At the ML-r2SCAN level, K3AlO3 (C2/m) (at 300 K) shows a κ_lat without phonon-isotope scattering of 1.49 W m⁻¹ K⁻¹. At the ML-r2SCAN level, Lu3ScAl4O12 (Cc, No. 9) (300 K) shows a κ_lat without phonon-isotope scattering of 7.1 W m⁻¹ K⁻¹. According to ML-r2SCAN, Ba6Ca6Zn4SiP12 (P-1, No. 2) (300 K) has a κ_lat without phonon-isotope scattering of 1.43 W m⁻¹ K⁻¹. At the ML-r2SCAN+rVV10 level, Rb2CuBr2Cl2 (Cmce, No. 64) (300 K) shows a κ_lat without phonon-isotope scattering of 0.65 W m⁻¹ K⁻¹. At the ML-r2SCAN level, Si2OS3 (P-31m, No. 162) shows an isotopically pure average lattice thermal conductivity at 300 K (r2SCAN, BTE) of 10.8 W m⁻¹ K⁻¹. According to ML-r2SCAN, Rb3Al3OSe4S (P-1) (temperature: 300) has an isotopically pure average lattice thermal conductivity at 300 K (r2SCAN, BTE) of 0.51 W m⁻¹ K⁻¹. According to ML-r2SCAN, Cs7NbIn3As5 (P-1) (at 300 K) has a κ_lat without phonon-isotope scattering of 0.255 W m⁻¹ K⁻¹. At the ML-r2SCAN+rVV10 level, LiInSeS (I2_12_12_1, No. 24) shows an isotopically pure average lattice thermal conductivity at 300 K (r2SCAN, BTE) of 6.5 W m⁻¹ K⁻¹. At the ML-r2SCAN level, Sr3B2S6 (C2/m, No. 12) shows an isotopically pure average lattice thermal conductivity at 300 K (r2SCAN, BTE) of 1.57 W m⁻¹ K⁻¹. At the ML-r2SCAN level, Sr3ZnO4 (P-43m) (at 300 K) shows a κ_lat without phonon-isotope scattering of 7.4 W m⁻¹ K⁻¹. At the ML-r2SCAN+U level, Ni2ZrO4 (Amm2, No. 38) (300 K) shows a κ_lat without phonon-isotope scattering of 9.6 W m⁻¹ K⁻¹. At the ML-r2SCAN level, Cs2Ba2Te3 (I4/mmm, No. 139) shows an isotopically pure average lattice thermal conductivity at 300 K (r2SCAN, BTE) of 0.79 W m⁻¹ K⁻¹. According to ML-r2SCAN+rVV10, KBa3Ce3PaAs8 (R-3m, No. 166) has an isotopically pure average lattice thermal conductivity at 300 K (r2SCAN, BTE) of 4.3 W m⁻¹ K⁻¹. According to ML-r2SCAN, SrHfV2O8 (C2/m) (at 300 K) has a κ_lat without phonon-isotope scattering of 1.92 W m⁻¹ K⁻¹. According to ML-r2SCAN+rVV10, NbAgS4 (Pm) (temperature: 300) has an isotopically pure average lattice thermal conductivity at 300 K (r2SCAN, BTE) of 3.13 W m⁻¹ K⁻¹. According to ML-r2SCAN, BaTaZnSb2O9 (P-1) has an isotopically pure average lattice thermal conductivity at 300 K (r2SCAN, BTE) of 1.94 W m⁻¹ K⁻¹.